Machine-learning estimates, not calculations

[surrogate r²SCAN+rVV10] Pm-3n Mo3Si(111) on P63/mmc Hf3Al3C5(0001): work per unit area to separate the interface into two free surfaces = 3.8 J m-2
[surrogate r²SCAN+rVV10] Ce(111) on a MoN(101̄0) (δ-MoN type) substrate (remark: this method has passed no lab check, and failed one on pairs that react): reversible work per unit area to separate the interface into two free surfaces = 3.2 J m-2
[surrogate r²SCAN+rVV10] YCo₅(101̄0) [P6/mmm]/MoC(101̄0) [P6̄m2]: work per unit area to separate the interface into two free surfaces = 4.5 J m-2
[surrogate r²SCAN+rVV10] TaSi₂(101̄0) [P6₄22]/CoF₂(100) [P4₂/mnm] (remark: this method failed a lab check: work of separation): work per unit area to separate the interface into two free surfaces = 2 J m-2
[surrogate r²SCAN+rVV10] Pd₄S(100) [P4̄2₁c]/SrCl₂(111) [Fm3̄m] (remark: this method failed a lab check: work of separation): work per unit area to separate the interface into two free surfaces = 0.7 J m-2
[surrogate r²SCAN+rVV10] Mg(0001) [P6₃/mmc]/LiPd(0001) [P6̄m2]: work per unit area to separate the interface into two free surfaces = 2.7 J m-2
[surrogate r²SCAN+rVV10] Zr₂Ni(211) [I4/mcm]/W(110) [Im3̄m]: work per unit area to separate the interface into two free surfaces = 5 J m-2
[surrogate r²SCAN+rVV10] HfIr₃(110) [Pm3̄m]/BaZnF₄(110) [Cmc2₁] (remark: this method failed a lab check: work of separation): work per unit area to separate the interface into two free surfaces = 2.1 J m-2